Surrogate-model predictions for known or invented materials (not first-principles results).

At the ML-r2SCAN+rVV10 with HSE06 band edges level, Si on Al's site in GaAl4As5 [Imm2] (in the growth that favours it most) (remark: further charges may be stable) shows a midgap formation energy of 0.33 eV.

At the ML-DD-r2SCANH with spin-orbit coupling level, Mg$_5$OSe$_3$S [P1] shows an estimated band-gap energy of 4.44 eV.

According to ML-r2SCAN with HSE06 band edges, molybdenum on the hafnium site in HfSnO$_4$ [Cmmm] (remark: further charges may be stable) has an acceptor ionization energy (0/-1) of 3.71 eV.

At the ML-r²SCAN level, melt-quenched amorphous TiO$_2$-SiO$_2$-B$_2$O$_3$ (33.1 mol% SiO$_2$ and 10.5 mol% B$_2$O$_3$, balance TiO$_2$) (remark: a learned potential made the glass) shows a static dielectric constant of 10.4.

At the ML-r²SCAN level, LaNi4Pd8 [I4/mmm] shows a shear modulus of 51 GPa.

At the ML-HSE level, aluminum on the silicon site in CZSiS [I-42m] (remark: further charges may be stable) shows a (+1/0) defect level above the top of the valence band of 0.01 eV.

According to ML-r2SCAN with hybrid band edges, the a-La$_{0.6}$Ca$_{0.4}$S$_{1.3}$/4H-SiC heterojunction (remark: a learned potential made the glass; this method failed a lab check) has an electron barrier height of -0.17 eV.

According to ML-r²SCAN, Mg$_2$ZrTaN$_4$ [P2/m] has a ΔE$_f$ of -1.43 eV/atom.